Properties predicted by machine learning for real and hypothetical materials (not calculations).

| Crystal | Symmetry | System | Theory | Remark | Result |
|---|---|---|---|---|---|
| junction between InGaSb (43.75% In) and AlSb (substrate: In0.1875Al0.8125As0.1875Sb0.8125(001)) | - | - | ML-HSE06 + SOC | this method failed a lab check | band offset VBM(In0.4375Ga0.5625Sb) − VBM(AlSb) 0.6 eV |
| monoclinic GeBr2·2H2O | C2/m, No. 12 | - | ML-r²SCAN+U+rVV10 | - | electron effective mass 0.6 m_e |
| trigonal Dy2O2Se | P-3m1, No. 164 | pair of O_Se and Se_O antisite defects, charge: 0 | ML-r²SCAN | - | ΔE for site exchange of a nearby atom pair 3.9 eV |
| junction between Al0.4375Ga0.5625As0.625P0.375 and Ge (substrate: Ge(110)) | - | - | ML-HSE06 + SOC | this method failed a lab check | band offset CBM(Ge) − CBM(Al0.4375Ga0.5625As0.625P0.375) -0.2 eV |